Zn3Pd2 (space group P4132); ML-r2SCAN meta-GGA; electron-phonon resistivity at 300 K: 14.8 μΩ·cm
orthorhombic perovskite-type LaInO3(001) with an Al3Sc(111) overlayer; ML-r2SCAN+rVV10 (remark: this method failed a lab check); separation work: 2.03 J/m^2
Li3TaS4 (space group P-43m), interstitial Li; ML-r2SCAN+rVV10 with HSE06 band edges (remark: further charges may be stable); E(+/0) - E_VBM: 3.40 eV
amorphous 80.2Al2O3·8.5B2O3·11.3SiO2; ML-r2SCAN with HSE06's shift (remark: a learned potential made the glass; this method failed a lab check); predicted Tauc gap: 5.80 eV
rhombohedral SnFr6Cl8 (space group No. 148); ML-r2SCAN+rVV10; bulk modulus K: 16.6 GPa
Fe5Pd (space group Cmmm), (151) surface; ML-r2SCAN meta-GGA; workfunction: 4.35 eV
monoclinic V5N2(100) surface (space group No. 15); ML-RPBE; energy of hydrogen adsorption with the revised Perdew–Burke–Ernzerhof (RPBE) functional: -0.86 eV
hexagonal Nb13KO33 (space group No. 178); ML-r2SCAN meta-GGA; shear modulus: 47.5 GPa
anti-rutile-type Ti2N(101) with an Au(001) overlayer; ML-r2SCAN+rVV10 (remark: this method failed a lab check); separation work: 3.22 J/m^2
tetragonal Ag4Pr3LaCl16(120) surface (space group No. 81); ML-r2SCAN+rVV10; E_surf: 0.38 J/m^2
orthorhombic Cu2SnTe3(010)/tetragonal ZnF2(110) interface, fit 2; ML-r2SCAN+rVV10 (remark: this method failed a lab check); ideal work of separation (W_sep): 0.34 J/m^2
amorphous 32.5Al2O3·42.4SnO2·13.2SiO2·11.9HfO2; ML-r2SCAN+rVV10 (remark: a learned potential made the glass); energy of formation from the elements: -2.70 eV atom⁻¹